Surrogate-model predictions

Task: estimate the ML-estimated r2SCAN+rVV10 result for a cubic ErAs (100)/orthorhombic Sr2SnS4 (100) junction (remark: this method failed a lab check: work of separation).
Answer: work per unit area to separate the interface into two free surfaces 0.5 J m-2

Task: estimate the ML-estimated r2SCAN+rVV10 result for an orthorhombic HfSi (210)/orthorhombic GdScO3 (110) junction (remark: this method failed a lab check: work of separation).
Answer: work per unit area to separate the interface into two free surfaces 1.7 J m-2

Q: What does ML-estimated r2SCAN+rVV10 give for a hexagonal MoP (10-11)/cubic Ag (100) junction?
A: The work per unit area to separate the interface into two free surfaces is 2.4 J m-2.

Task: estimate the ML-estimated r2SCAN+rVV10 result for an orthorhombic NbB (010)/rhombohedral NaYS2 (0001) junction (remark: this method failed a lab check: work of separation).
Answer: work per unit area to separate the interface into two free surfaces 0.8 J m-2

Q: What does ML-estimated r2SCAN+rVV10 give for an orthorhombic Ru2Si (010)/orthorhombic ThS2 (100) junction (remark: this method failed a lab check: work of separation)?
A: The work per unit area to separate the interface into two free surfaces is 1.7 J m-2.

Q: What does ML-estimated r2SCAN+rVV10 give for a cubic NdB6 (111)/tetragonal AuBr (001) junction (remark: this method failed a lab check: work of separation)?
A: The work per unit area to separate the interface into two free surfaces is 0.4 J m-2.

Task: estimate the ML-estimated r2SCAN+rVV10 result for a hexagonal Ti3SiC2 (0001)/6H SiC (0001)A junction (remark: this method failed a lab check: work of separation).
Answer: work per unit area to separate the interface into two free surfaces 5.2 J m-2

Task: estimate the ML-estimated r2SCAN+rVV10 result for a monoclinic Nb2Se (001)/trigonal SrMg2As2 (10-11) junction (remark: this method failed a lab check: work of separation).
Answer: work per unit area to separate the interface into two free surfaces 0.8 J m-2

Task: estimate the ML-estimated r2SCAN+rVV10 result for a Cr (110) coating on TiC (110) (remark: this method has passed no lab check, and failed one on pairs that react).
Answer: reversible work per unit area to separate the interface into two free surfaces 4.8 J m-2

Task: estimate the ML-estimated r2SCAN+rVV10 result for Fm-3m HfO2(110) on I4/mcm BaTe2(112).
Answer: work per unit area to separate the interface into two free surfaces 0.7 J m-2

Q: What does ML-estimated r2SCAN+rVV10 give for a cubic TaC (100)/orthorhombic KNbO3 (010) junction (remark: this method failed a lab check: work of separation)?
A: The work per unit area to separate the interface into two free surfaces is 1.3 J m-2.

Q: What does ML-estimated r2SCAN+rVV10 give for a cubic CuAu3 (111)/cubic SrHg (100) junction?
A: The work per unit area to separate the interface into two free surfaces is 2.3 J m-2.

Task: estimate the ML-estimated r2SCAN+rVV10 result for a monoclinic TiO (201)/tetragonal BaTiO3 (110) junction (remark: this method failed a lab check: work of separation).
Answer: work per unit area to separate the interface into two free surfaces 2.2 J m-2

Q: What does ML-estimated r2SCAN+rVV10 give for a tetragonal MoB (001)/trigonal SrMg2As2 (0001) junction (remark: this method failed a lab check: work of separation)?
A: The work per unit area to separate the interface into two free surfaces is 1.4 J m-2.

Q: What does ML-estimated r2SCAN+rVV10 give for a cubic VH2 (110)/orthorhombic Sc2Te3 (001) junction (remark: this method failed a lab check: work of separation)?
A: The work per unit area to separate the interface into two free surfaces is 1.3 J m-2.

Task: estimate the ML-estimated r2SCAN+rVV10 result for a cubic ScAs (100)/orthorhombic SiSe2 (010) junction (remark: this method failed a lab check: work of separation).
Answer: work per unit area to separate the interface into two free surfaces 0.3 J m-2

Q: What does ML-estimated r2SCAN+rVV10 give for a cubic Pt (111)/cubic C (100) junction (remark: this method failed a lab check: work of separation)?
A: The work per unit area to separate the interface into two free surfaces is 4.4 J m-2.

Q: What does ML-estimated r2SCAN+rVV10 give for a rhombohedral HgIn (01-12)/orthorhombic YSi (001) junction?
A: The work per unit area to separate the interface into two free surfaces is 1.5 J m-2.

Task: estimate the ML-estimated r2SCAN+rVV10 result for a tetragonal NbPd3 (001)/tetragonal PtS (101) junction (remark: this method failed a lab check: work of separation).
Answer: work per unit area to separate the interface into two free surfaces 2.9 J m-2

Task: estimate the ML-estimated r2SCAN+rVV10 result for a W (100) [Im-3m]/tetragonal MgSb2O6 (001) junction (remark: this method failed a lab check: work of separation).
Answer: work per unit area to separate the interface into two free surfaces 5 J m-2

Q: What does ML-estimated r2SCAN+rVV10 give for an orthorhombic Cr3C (001)/cubic TbZn (100) junction?
A: The work per unit area to separate the interface into two free surfaces is 4 J m-2.

Task: estimate the ML-estimated r2SCAN+rVV10 result for a hexagonal SrCuAs (10-10)/orthorhombic Ba2In2O5 (100) junction.
Answer: work per unit area to separate the interface into two free surfaces 1.7 J m-2

Q: What does ML-estimated r2SCAN+rVV10 give for a tetragonal VNi3 (112)/hexagonal Co (0001) junction?
A: The work per unit area to separate the interface into two free surfaces is 5.3 J m-2.

Q: What does ML-estimated r2SCAN+rVV10 give for a tetragonal SnO2 (110)/tetragonal LaOF (001) junction?
A: The work per unit area to separate the interface into two free surfaces is 1.9 J m-2.

Q: What does ML-estimated r2SCAN+rVV10 give for a cubic HoRh (111)/cubic FeNi3 (111) junction?
A: The work per unit area to separate the interface into two free surfaces is 3.5 J m-2.

Task: estimate the ML-estimated r2SCAN+rVV10 result for a cubic CuCl (100)/trigonal CaMg2As2 (0001) junction.
Answer: work per unit area to separate the interface into two free surfaces 1 J m-2

Task: estimate the ML-estimated r2SCAN+rVV10 result for Pm-3n W(100) on P21/m NbSe3(001).
Answer: work per unit area to separate the interface into two free surfaces 2.8 J m-2

Task: estimate the ML-estimated r2SCAN+rVV10 result for a cubic HoRh (111)/SiO2 (101) [P4_12_12] junction (remark: this method failed a lab check: work of separation).
Answer: work per unit area to separate the interface into two free surfaces 3.2 J m-2

Task: estimate the ML-estimated r2SCAN+rVV10 result for P6422 TaSi2(10-11) on Pnma SnS(100) (remark: this method failed a lab check: work of separation).
Answer: work per unit area to separate the interface into two free surfaces 1 J m-2

Task: estimate the ML-estimated r2SCAN+rVV10 result for a cubic MgAg (110)/monoclinic SrAl4O7 (001) junction (remark: this method failed a lab check: work of separation).
Answer: work per unit area to separate the interface into two free surfaces 1.4 J m-2

Q: What does ML-estimated r2SCAN+rVV10 give for a cubic Al (100)/tetragonal Sr4As2O (101) junction (remark: this method failed a lab check: work of separation)?
A: The work per unit area to separate the interface into two free surfaces is 1 J m-2.

Q: What does ML-estimated r2SCAN+rVV10 give for a cubic Ca (100)/orthorhombic Ge2ON2 (110) junction (remark: this method failed a lab check: work of separation)?
A: The work per unit area to separate the interface into two free surfaces is 3 J m-2.